Estimates, from a fitted model

Table. ML-estimated bulk modulus B [GPa].
Br₃Ce₃F₂ is 28.9
Zn₀.₅₄Mn₀.₄₆Se is 55
Tm2MgNb2O9 is 157
CrCs₄P₂O₁₀ is 28.3
Sm₂SrAl₁.₉₂Fe₀.₀₈O₇ (I4/mmm) is 173
MgAs₀.₀₂P₃.₉₈ is 60
Yb₂Ge₂Te₅ is 41.0
Co₃Mo₂ is 245
NdScAsO0.91F0.09 is 97
Ba9Ge4Ni2O19 is 82
Al₁₂Hf is 82
Ca₀.₉₅Eu₀.₀₅Fe₄As₃ is 89
In₂ZnO₄ is 168
CdZr₂B is 107
NiLu₂O₄ is 163
AsO is 15.5